Estimates for ideal, clean interfaces

ML-predicted r2SCAN+rVV10 predicts that Fd-3m HfW2(100) on R-3m Bi2Te3(0001) (remark: this method failed a lab check: work of separation) has a work of interfacial separation of 2.8 J m⁻².

ML-predicted r2SCAN+rVV10 predicts that tetragonal BaTiO3(110) with a Sc4C3(110) overlayer has a work of interfacial separation of 2.1 J m⁻².

ML-predicted r2SCAN+rVV10 gives Rb2Te(110) with an AlF3(11-20) overlayer a work of interfacial separation of 0.5 J m⁻².

ML-predicted r2SCAN+rVV10 predicts that RbO(011) with a MnAs(10-10) overlayer (remark: this method failed a lab check: work of separation) has a work of interfacial separation of 0.3 J m⁻².

ML-predicted r2SCAN+rVV10 predicts that BaF2(110) with a Mg2Ge(110) overlayer has a work of interfacial separation of 1.1 J m⁻².

ML-predicted r2SCAN+rVV10 predicts that P-3m1 Ni2In3(10-10) on I4/mmm TiAl3(001) has a work of interfacial separation of 3.1 J m⁻².

ML-predicted r2SCAN+rVV10 gives TbHg(100) with an Au(111) overlayer a work of interfacial separation of 3.2 J m⁻².

ML-predicted r2SCAN+rVV10 predicts that C2/c CaGa4O7(100) on P63/mmc WS2(0001) has a work of interfacial separation of 0.5 J m⁻².

ML-predicted r2SCAN+rVV10 predicts that Nb(111) with an YIr2(111) overlayer has a work of interfacial separation of 4.5 J m⁻².

ML-predicted r2SCAN+rVV10 predicts that Imm2 Cu2GeTe3(121) on P6/mmm NbAu2(10-10) has a work of interfacial separation of 2.9 J m⁻².

ML-predicted r2SCAN+rVV10 gives P6/mmm YCu5(10-10) on I4/mcm Cr5B3(101) a work of interfacial separation of 3.9 J m⁻².

ML-predicted r2SCAN+rVV10 gives BaHI(001) with a Ba2ZnAs2(010) overlayer a work of interfacial separation of 0.3 J m⁻².

ML-predicted r2SCAN+rVV10 predicts that Fm-3m Cu(110) on I4/mmm Gd2BiO2(001) has a work of interfacial separation of 2.3 J m⁻².

ML-predicted r2SCAN+rVV10 gives Mg(10-10) with a ScNi2(111) overlayer a work of interfacial separation of 2.7 J m⁻².

ML-predicted r2SCAN+rVV10 predicts that Ta2C(0001) with a CoPt(001) overlayer has a work of interfacial separation of 6.1 J m⁻².

ML-predicted r2SCAN+rVV10 gives LaPd3(100) with a PtGe2(010) overlayer a work of interfacial separation of 3 J m⁻².

ML-predicted r2SCAN+rVV10 predicts that KBiS2(11-20) with a Pt2Ge3(100) overlayer (remark: this method failed a lab check: work of separation) has a work of interfacial separation of 1.2 J m⁻².

ML-predicted r2SCAN+rVV10 predicts that AgGaS2(101) with a CsCl(100) overlayer has a work of interfacial separation of 0.6 J m⁻².

ML-predicted r2SCAN+rVV10 predicts that Fm-3m Ni(100) on Ia-3 Pr2O3(100) (remark: this method failed a lab check: work of separation) has a work of interfacial separation of 1.7 J m⁻².

ML-predicted r2SCAN+rVV10 predicts that Y5Ge3(10-10) with a hexagonal C(0001) overlayer has a work of interfacial separation of 1 J m⁻².

ML-predicted r2SCAN+rVV10 predicts that Co2MnSi(211) with a ScPt(111) overlayer has a work of interfacial separation of 3.6 J m⁻².

ML-predicted r2SCAN+rVV10 gives Ti5Al2C3(0001) with a Na(111) overlayer a work of interfacial separation of 1.2 J m⁻².

ML-predicted r2SCAN+rVV10 gives monoclinic BiVO4(110) with a NbAu2(10-10) overlayer (remark: this method failed a lab check: work of separation) a work of interfacial separation of 3.1 J m⁻².

ML-predicted r2SCAN+rVV10 predicts that Pnma AlO2H(100) on P4mm BaTiO3(100) has a work of interfacial separation of 0.9 J m⁻².